ML-r2SCAN+rVV10 gives amorphous Ta68Y20Zr12 oxide (remark: a learned potential made the glass) a Young modulus of 101 GPa.